# Values estimated by a neural network for materials that may not exist (not calculations)

1. Cl5 Dy1 S1 Zr1 in No. 12: ML-r²SCAN+rVV10 constant-volume specific heat (Cv, 298 K) 0.402 kJ/(kg K)
2. Mn3 Ti1 Zr3 in No. 44: ML-DFT (r2SCAN) Debye temperature 335 K